ML estimates for possibly hypothetical materials (not calculations)

CuMn4Rh3Sr2 (P-4m2); ML-r2SCAN; elastic constant C13: 66 GPa
PdS (P42/m), nitrogen atom occupying a sulfur lattice site; ML-HSE06 (remark: further charges may be stable); (0/-1) thermodynamic transition level below the conduction band edge: 0.20 eV